Formula, Functional, Gibbs free energy of grain boundary segregation [eV]
Na in Mo at 750 K, ML-DFT-r2SCAN, -1.13
bismuth in hexagonal close-packed cobalt at 500 K, ML-DFT-r2SCAN, -0.96
tantalum containing dissolved nitrogen at 550 kelvin, ML-DFT-r2SCAN, -1.31
Sn in Rh at 650 K, ML-DFT-r2SCAN, -0.54
rhodium containing dissolved lanthanum at 800 kelvin, ML-DFT-r2SCAN, -1.79
palladium containing dissolved cadmium at 850 kelvin, ML-DFT-r2SCAN, -0.13
copper containing dissolved arsenic at 650 kelvin, ML-DFT-r2SCAN, -0.60
Nb in W at 600 K, ML-DFT-r2SCAN, -0.33
Ir in Pd at 600 K, ML-DFT-r2SCAN, -0.14
tin in hexagonal close-packed cobalt at 600 K, ML-DFT-r2SCAN, -0.56
copper containing dissolved barium at 700 kelvin, ML-DFT-r2SCAN, -2.29
molybdenum containing dissolved cobalt at 450 kelvin, ML-DFT-r2SCAN, -1.08
titanium containing dissolved tin at 800 kelvin, ML-DFT-r2SCAN, -0.23
Zn in Pt at 850 K, ML-DFT-r2SCAN, 0.02
rhodium containing dissolved phosphorus at 550 kelvin, ML-DFT-r2SCAN, -1.49
tungsten containing dissolved niobium at 550 kelvin, ML-DFT-r2SCAN, -0.34
Li in Al at 400 K, ML-DFT-r2SCAN, -0.24
tantalum containing dissolved magnesium at 550 kelvin, ML-DFT-r2SCAN, -0.64
iridium containing dissolved chromium at 650 kelvin, ML-DFT-r2SCAN, -0.11
molybdenum containing dissolved potassium at 650 kelvin, ML-DFT-r2SCAN, -2.27
aluminum containing dissolved technetium at 800 kelvin, ML-DFT-r2SCAN, -0.27
iridium containing dissolved ruthenium at 550 kelvin, ML-DFT-r2SCAN, -0.08
iridium containing dissolved ruthenium at 600 kelvin, ML-DFT-r2SCAN, -0.07
Na in Ru at 900 K, ML-DFT-r2SCAN, -0.92
Cr in Ni at 850 K, ML-DFT-r2SCAN, -0.18
Ru in Co at 550 K, ML-DFT-r2SCAN, -0.23
rhodium containing dissolved gallium at 450 kelvin, ML-DFT-r2SCAN, -0.33
Tl in Co at 400 K, ML-DFT-r2SCAN, -0.94
aluminum containing dissolved palladium at 400 kelvin, ML-DFT-r2SCAN, -0.40
copper containing dissolved bromine at 550 kelvin, ML-DFT-r2SCAN, -1.14
silver containing dissolved chromium at 700 kelvin, ML-DFT-r2SCAN, -0.03
Al in Au at 550 K, ML-DFT-r2SCAN, -0.29